1. amorphous Se22S40Ba38: ML-r2SCAN meta-GGA (remark: a learned potential made the glass) static dielectric constant 14.7
2. amorphous 30.7In₂O₃·48.4SnO₂·20.9GeO₂: ML-r2SCAN meta-GGA (remark: a learned potential made the glass) static dielectric constant 14.5